According to ML-RPBE, a (100) slab of iron niobium telluride (FeNbTe) (space group F-43m, cubic) has a RPBE ΔE_ads(*H) of -0.52 eV.